# A fitted model's guesses (not calculations)

InAlAs2 (110)–ScRu interface
functional: ML-r2SCAN with HSE06 band edges
remark: this method failed a lab check
electron barrier: 0.37 eV